Estimated by a model fitted to DFT

ML-predicted r2SCAN+rVV10 run on cubic MgAu(111)/trigonal Ta₂C(0001) interface finished: work of separation = 3.08 J/m2
ML-predicted r2SCAN+rVV10 run on tetragonal Zr₃Te(100)/hexagonal Hf(101̄1) interface finished: work of separation = 2.95 J/m2
ML-predicted r2SCAN+rVV10 run on Pnma HfSi(110) on Immm Sr2PdO3(001) (remark: this method failed a lab check: work of separation) finished: work of separation = 1.53 J/m2
ML-predicted r2SCAN+rVV10 run on Pb(001) in contact with W₂B(101) (remark: this method has passed no lab check, and failed one on pairs that react) finished: work of separation = 2.19 J/m2
ML-predicted r2SCAN+rVV10 run on tetragonal Ta₂Ni(101)/α-Ta(110) interface finished: work of separation = 4.77 J/m2
ML-predicted r2SCAN+rVV10 run on fcc Cu(111)/hexagonal ScAl₃C₃(0001) interface (remark: this method failed a lab check: work of separation) finished: work of separation = 1.65 J/m2
ML-predicted r2SCAN+rVV10 run on P63/mmc Ti2GaC(0001) on Pnma IrSi(011) finished: work of separation = 4.69 J/m2
ML-predicted r2SCAN+rVV10 run on L12 NbRh₃(100)/hexagonal Ti₂AlC(0001) interface finished: work of separation = 5.73 J/m2
ML-predicted r2SCAN+rVV10 run on hexagonal HfB₂(0001)/Fe2P-type Pd₂Si(112̄1) interface finished: work of separation = 4.31 J/m2
ML-predicted r2SCAN+rVV10 run on cubic V₃Ge(111)/hexagonal CuS(0001) interface finished: work of separation = 4.47 J/m2
ML-predicted r2SCAN+rVV10 run on tetragonal TiAl(101)/half-Heusler YPtSb(100) interface (remark: this method failed a lab check: work of separation) finished: work of separation = 2.11 J/m2
ML-predicted r2SCAN+rVV10 run on hexagonal YSi₂(112̄0)/tetragonal Sr₄As₂O(110) interface (remark: this method failed a lab check: work of separation) finished: work of separation = 0.62 J/m2
ML-predicted r2SCAN+rVV10 run on K2NiF4-type Ba₂ZrS₄(001)/cubic antiperovskite Na₃OCl(100) interface finished: work of separation = 0.66 J/m2
ML-predicted r2SCAN+rVV10 run on Ir(001) in contact with NiSi(011) (remark: this method has passed no lab check, and failed one on pairs that react) finished: work of separation = 4.81 J/m2
ML-predicted r2SCAN+rVV10 run on face-centered cubic Rh(110)/orthorhombic Y₄C₅(110) interface finished: work of separation = 3.6 J/m2
ML-predicted r2SCAN+rVV10 run on R-3 BaSnF6(01-12) on Fm-3m RbBr(100) finished: work of separation = 0.35 J/m2
ML-predicted r2SCAN+rVV10 run on tetragonal Nb₄N₅(001)/tetragonal ZnP₂(001) interface (remark: this method failed a lab check: work of separation) finished: work of separation = 1.12 J/m2
ML-predicted r2SCAN+rVV10 run on cubic Nb₃Sn(110)/cubic GaP(110) interface (remark: this method failed a lab check: work of separation) finished: work of separation = 3.53 J/m2
ML-predicted r2SCAN+rVV10 run on α-Al(111)/α-SrTa₂O₆(100) interface (remark: this method failed a lab check: work of separation) finished: work of separation = 0.96 J/m2
ML-predicted r2SCAN+rVV10 run on cubic Fe(110)/cubic Ni₃Ge(111) interface finished: work of separation = 4.15 J/m2
ML-predicted r2SCAN+rVV10 run on P63/mmc Ta3AlC2(0001) on Fm-3m CsF(100) (remark: this method failed a lab check: work of separation) finished: work of separation = 0.33 J/m2
ML-predicted r2SCAN+rVV10 run on Pm-3m RuAl(110) on I4/mcm SrS2(001) (remark: this method failed a lab check: work of separation) finished: work of separation = 2.65 J/m2
ML-predicted r2SCAN+rVV10 run on Pm-3m TmTl(111) on P63/mmc CaIn2P2(0001) (remark: this method failed a lab check: work of separation) finished: work of separation = 1.91 J/m2
ML-predicted r2SCAN+rVV10 run on orthorhombic ScAlN₂(110) [wurtzite (10-10)]/orthorhombic PbBi₂S₄(001) interface finished: work of separation = 1.25 J/m2